C16H8Cl2W6VO4 [No. 2]
functional: ML-r2SCAN+rVV10 shifted to the HSE06 gap
photon energy at which the direct absorption coefficient reaches 10 μm⁻¹: 2.31 eV

Na2TiAs2S6 [No. 12]
functional: ML-r2SCAN shifted to the HSE06 gap
photon energy at which the direct absorption coefficient reaches 10 μm⁻¹: 1.62 eV

ordered Sr1.2Ca0.8BeSb2 [No. 155]
functional: ML-r2SCAN shifted to the HSE06 gap
photon energy at which the direct absorption coefficient reaches 10 μm⁻¹: 2.20 eV

CsCoIO6 [No. 149]
functional: ML-r2SCAN shifted to the HSE06 gap
photon energy at which the direct absorption coefficient reaches 10 μm⁻¹: 3.33 eV

Tl2Fe3F8 [No. 12]
functional: ML-r2SCAN shifted to the HSE06 gap
photon energy at which the direct absorption coefficient reaches 10 μm⁻¹: 5.05 eV

Ba3In3Ga2N7 [No. 19]
functional: ML-r2SCAN shifted to the HSE06 gap
photon energy at which the direct absorption coefficient reaches 10 μm⁻¹: 3.06 eV

ordered Na0.5Rb0.5GaCl4 [No. 147]
functional: ML-r2SCAN+rVV10 shifted to the HSE06 gap
photon energy at which the direct absorption coefficient reaches 10 μm⁻¹: 6.63 eV

YBiGeO5 [Pbca]
functional: ML-r2SCAN shifted to the HSE06 gap
photon energy at which the direct absorption coefficient reaches 10 μm⁻¹: 5.39 eV

CoSb2O4 [P21/c]
functional: ML-r2SCAN+rVV10 shifted to the HSE06 gap
photon energy at which the direct absorption coefficient reaches 10 μm⁻¹: 3.99 eV

Pb5MnNb2O11 [No. 63]
functional: ML-r2SCAN+U shifted to the HSE06 gap
photon energy at which the direct absorption coefficient reaches 10 μm⁻¹: 4.13 eV

PbBi2O4 [Cmcm]
functional: ML-r2SCAN shifted to the HSE06 gap
photon energy at which the direct absorption coefficient reaches 10 μm⁻¹: 3.34 eV

BAl3Te6 [R-3m]
functional: ML-r2SCAN+rVV10 shifted to the HSE06 gap
photon energy at which the direct absorption coefficient reaches 10 μm⁻¹: 2.44 eV